This document contains no calculations or measurements, only machine-learned estimates of what each named method would give. Some random noise has been added.

Modelling rutile-type MgF2(100) coated with Ag(001), with 6.0e14 atoms/cm² of Cl at the boundary (remark: this method failed a lab check: a work of adhesion's change between two substrates) with ML-predicted r2SCAN+rVV10, one finds that the work of separation after relaxation is 0.43 J/m2.
The ML-predicted r2SCAN+rVV10 prediction for the relaxed work of separation (impurity left on the energetically preferred surface) of Pb(001) on TaSi2(11-21) (C40 structure) with 2.6 atoms/nm² of O trapped beneath the film (remark: this method has passed no lab check, and failed one on pairs that react) is 1.1 J/m2.
The ML-predicted r2SCAN data give the relaxed separation work for Ta(110)/Ti2N(111) (anti-rutile structure) with Si at 0.62 monolayer coverage between film and substrate (remark: not checked against measurements) as about 2.4 J/m².
At the ML-predicted r2SCAN level, the relaxed separation work for the Ru(0001)/MnP-type IrSi(011) stack with N impurities at 7.7e14 cm⁻² between the layers (remark: not checked against measurements) is 1.53 J/m².
With exchange and correlation described by ML-predicted r2SCAN, the work of adhesion (energy per area to part the interface into relaxed surfaces, leaving the impurity where the energy is lower) for the Bi(0001)-on-Al-ended V2AlC(0001) (211 MAX structure) interface carrying 6.1e14 F atoms per square centimetre (remark: not checked against measurements) is 0.05 J/m².
As for a layer of CuAu(101) on a substrate of HfO2(101) (tetragonal zirconia structure) with 10.0 Cl atoms per square nanometre sandwiched between them (remark: not checked against measurements), the film-substrate work of separation (including relaxation, with the impurity remaining on the surface where it is more stable) with ML-predicted r2SCAN comes out at 0.29 J/m².
We report the ML-predicted r2SCAN relaxed work of separation (cost per unit area of detaching the film, with the impurity on the more favourable face) for the Ag(111)/TaN(001) (rock salt structure) interface with S at an areal density of 2.8 nm^-2 (remark: not checked against measurements) as 0.65 J/m².
Using ML-predicted r2SCAN+rVV10, we find that the work of separation (relaxed separated slabs minus the joined interface, per unit area, with the impurity on its preferred side) for Rh(111) on β-YF3-type YF3(010) with 1.3e15 B atoms per square centimetre trapped beneath the film (remark: this method failed a lab check: a work of adhesion's change between two substrates) is 0.4 J/m².
Here the relaxed separation work for HfO2(-111) (baddeleyite structure) coated with Cu(111), with 10.3 atoms of O per square nanometre at the boundary (remark: not checked against measurements) is given by ML-predicted r2SCAN as 0.66 J/m2.
Entry for In(101) on Ta-ended aluminium diboride-type TaB2(0001) with S at an areal density of 5.4 nm^-2 between them (remark: this method has passed no lab check, and failed one on pairs that react): ML-predicted r2SCAN+rVV10 impurity-modified work of separation = 1.01 J/m2.
The ML-predicted r2SCAN+rVV10 functional places the work of separation (relaxed, with the impurity staying on whichever surface gives the lower energy) for Tl(0001) in contact with baddeleyite-type ZrO2(-111) across an interface containing 13.5 Cl atoms per square nanometre (remark: this method failed a lab check: a work of adhesion's change between two substrates) at 0.5 J/m².
The work of separation (relaxed, with the impurity staying on whichever surface gives the lower energy) that ML-predicted r2SCAN+rVV10 assigns to the Fe(110)/Sn-ended 211 MAX-type Zr2SnC(0001) interface with N impurities at 7.3e14 cm⁻² (remark: this method has passed no lab check, and failed one on pairs that react) is 1.5 J/m2.
[ML-predicted r2SCAN+rVV10] The relaxed work of separation (cost per unit area of detaching the film, with the impurity on the more favourable face) for B-ended CuAl2-type W2B(001) coated with Ca(111), with 8.9e14 S atoms per square centimetre at the boundary (remark: this method has passed no lab check, and failed one on pairs that react) is about 0.8 J/m2.
Estimated relaxed separation work for the Pt(111)/rutile-type TiO2(110) interface with an amount of O equivalent to 0.92 ML (remark: not checked against measurements) (ML-predicted r2SCAN): about 0.0 J/m².
For a system consisting of the Ce(001)/C40-type TaSi2(10-11) interface with an amount of Al equivalent to 1.30 ML (remark: not checked against measurements), the ML-predicted r2SCAN relaxed separation energy per unit area is 2.6 J/m².
With the ML-predicted r2SCAN functional, the work of separation after relaxation for the Sn(100)/litharge-type SnO(001) boundary decorated with Cl at an areal density of 2.3 nm^-2 (remark: not checked against measurements) works out to 0.02 J/m².
With the ML-predicted r2SCAN+rVV10 functional, the work of separation for CuAu(101) on Zr-ended ZrB2(0001) (aluminium diboride structure) with Cl at an areal density of 9.0 nm^-2 between them (remark: this method has passed no lab check, and failed one on pairs that react) works out to 0.6 J/m².
